Predictions of a model fitted to DFT for real and hypothetical materials

At the ML-HSE06 with spin–orbit coupling level, Al0.9375Ga0.0625As0.5P0.5/In0.0625Al0.875Ga0.0625P on GaP(001) (remark: this method failed a lab check) shows a hole barrier from the first layer into the second of 0.33 eV.